Crystal  Symmetry  Functional  Result
ZrGe$_3$  Pm-3m, No. 221  ML-r2SCAN  mean linear CTE at 300 K 18.3 10⁻⁶/K
La4PdMg12  Im-3m  ML-r2SCAN  shear modulus 20.6 GPa